Surrogate-model predictions

| crystal | functional | remark | result |
|---|---|---|---|
| LaMg(110) (Pm-3m) on top of WS2(0001) (P63/mmc) | ML-estimated r2SCAN+rVV10 | this method failed a lab check: work of separation | work of interfacial separation 1.1 J/m2 |
| In(101) (I4/mmm) on top of BaMg2Bi2(10-11) (P-3m1) | ML-estimated r2SCAN+rVV10 | this method failed a lab check: work of separation | work of interfacial separation 0.7 J/m2 |
| Ir(111)/LiYF4(112) interface | ML-estimated r2SCAN+rVV10 | this method failed a lab check: a work of adhesion's change between two substrates | work of separation (WoS) 0.5 J/m2 |
| Ga(010)/V2O5(001) interface | ML-estimated r2SCAN+rVV10 | this method failed a lab check: a work of adhesion's change between two substrates | work of separation (WoS) 1 J/m2 |
| V3B4(110) (Immm) on top of Zn(10-10) (P63/mmc) | ML-estimated r2SCAN+rVV10 | - | work of interfacial separation 2.6 J/m2 |
| Nb3Au(100) (Pm-3n) on top of Rb2CaH4(001) (I4/mmm) | ML-estimated r2SCAN+rVV10 | this method failed a lab check: work of separation | work of interfacial separation 0.9 J/m2 |
| ScSi(001) (Cmcm) on top of V(110) (Im-3m) | ML-estimated r2SCAN+rVV10 | - | work of interfacial separation 3.5 J/m2 |
| AgAuF4(100) (I4/mcm) on top of CuAlO2(10-10) (P63/mmc) | ML-estimated r2SCAN+rVV10 | - | work of interfacial separation 1.3 J/m2 |